Learned estimates of DFT results for materials that may not exist:

When La$_{2}$PdMo (space group No. 51) is calculated with ML-r²SCAN, the size of the spin polarisation at Fermi level is 1.5 %.
When strontium aluminum fluoride (SrAlF$_{5}$) (space group No. 15) is calculated with ML-r²SCAN, the vibrational free energy (50 K) is 57.0 meV/atom.
We ran ML-r2SCAN shifted to the HSE06 gap on Sc$_{12}$GeAs$_{3}$O$_{24}$ (space group No. 1) and found that its onset of direct absorption at 10 per μm is 3.54 eV.
When PrCuGa3 (space group I4mm) is calculated with ML-r²SCAN, the volume is 18.5 Å³/atom.
We ran ML-r2SCAN+rVV10 on Er4SnBiTe2 (space group P2/m) and found that its bulk over shear modulus is 1.63.
When the Pb(111)/Ta$_{2}$Si(101) (CuAl2 structure) interface is calculated with ML-r2SCAN+rVV10 (remark: this method failed a lab check), the contact angle is 0 degrees.
When Rb$_{7}$Ga$_{3}$Sb$_{7}$Te$_{14}$Se$_{4}$ (space group No. 8) is calculated with ML-r2SCAN+rVV10, the widest phonon gap is 20 cm-1.
When K$_{3}$OAt (space group No. 194) is calculated with ML-r2SCAN shifted to the HSE06 gap + spin-orbit coupling, the refractive index at 589 nm (across c) is 1.91.